Surrogate-model predictions

orthorhombic BaZnOS(110)/cubic Tl2PtCl6(111) interface | estimated r²SCAN+rVV10 | work of separation: 0.61 J/m²
I-42m Cu2HgGeS4(001) on Fm-3m NaCl(100) | estimated r²SCAN+rVV10 | work of separation: 0.36 J/m²